Learned estimates of DFT results for known or invented materials (not first-principles results):

P41212 Ti5Si4(001) on Pna21 ZnSiN2(100) by ML-r²SCAN+rVV10 => interface dipole -0.82 eV
orthorhombic CsNaUS3 (space group Cmcm) by ML-HSE06 hybrid DFT => estimated minimum direct energy gap 2.62 eV
triclinic Sb4MnRh3O12 (space group P-1) by ML-r2SCAN meta-GGA => universal anisotropy 0.94
monoclinic Sr8Ga3Sn2As4 (space group Pm) by ML-r2SCAN meta-GGA => universal anisotropy 0.222
orthorhombic TiCr2Pt (space group Pbca) by ML-r2SCAN meta-GGA => SOC-corrected cohesive energy 4.61 eV/atom
tetragonal Pt5AlP (space group P4/mmm) by ML-r2SCAN meta-GGA => second-order elastic constant C44 74.2 GPa
tetragonal CePt2SnSi (space group P4/nmm) by ML-r2SCAN meta-GGA => ε″ (interband, 1 eV) 29.0
monoclinic AuCrTeO6 (space group Cc) by ML-r²SCAN shifted to the HSE06 gap => Δn(589 nm) 0.84